These calculated values have been blurred a little, so none is exact

approximate HSE06 run on beta-Ga2O3 (space group C2/m), nearest-neighbour configuration of one Ge atom in place of a host Ga atom and an extra O atom between lattice sites finished: thermodynamic +1/-1 level above the valence band = 2.44 eV